Machine-learning estimates, not calculations

| Crystal | Symmetry | System | Functional | Migration barrier [eV] |
|---|---|---|---|---|
| BN | F-43m | Ge migration by the interstitial mechanism, zinc-blende, charge +1 | ML-estimated r2SCAN meta-GGA | 1.9 |
| 3C-SiC | - | diffusion of interstitial vanadium, doubly positive | ML-r2SCAN meta-GGA | 2.83 |
| monoclinic ZrO2 | - | diffusion of interstitial Ti, triply positive | ML-r2SCAN meta-GGA | 2.4 |
| zinc-blende AlAs | - | diffusion of interstitial Ta, triply positive | surrogate r2SCAN meta-GGA | 1.91 |
| rutile SnO2 | - | migration of the Be_Sn–V_Sn pair, net charge -6 | ML-estimated r2SCAN meta-GGA | 1.83 |
| GeO2 | P42/mnm | C migration by the vacancy mechanism, rutile, on O's site, paired with a vacancy of O, charge -2 | ML-predicted r2SCAN meta-GGA | 3.6 |
| wurtzite GaN | - | migration of the Lu_Ga–V_Ga pair, triply negative | surrogate r2SCAN meta-GGA | 2.5 |
| garnet Y3Al5O12 | - | diffusion of interstitial Ta, triply positive | ML-predicted r2SCAN meta-GGA | 1.46 |
| cuprite Cu2O | - | diffusion of interstitial Fe, net charge 0 | ML-estimated r2SCAN meta-GGA | 0.51 |
| LaAlO3 | R-3c | Sc migration by the interstitial mechanism, rhombohedral, charge +1 | ML-estimated r2SCAN meta-GGA | 1.56 |
| rock-salt MgO | - | diffusion of interstitial Ti, triply positive | surrogate r2SCAN meta-GGA | 1.82 |
| tetragonal SrTiO3 | - | diffusion of interstitial P, triply positive | estimated HSE06 hybrid DFT | 1.21 |
| α-quartz SiO2 | - | diffusion of interstitial Bi, triply positive | ML-r2SCAN meta-GGA | 0.71 |
| ZnO | P63mc | Lu migration by the vacancy mechanism, wurtzite, on Zn's site, paired with a vacancy of Zn, charge -1 | estimated r2SCAN meta-GGA | 1.37 |
| bulk 2H-WSe2 | - | diffusion of interstitial Fe, singly positive | estimated r2SCAN meta-GGA | 0.82 |
| ordered zinc-blende InGaAs2 | - | diffusion of interstitial Hf, net charge 0 | estimated r2SCAN meta-GGA | 1.11 |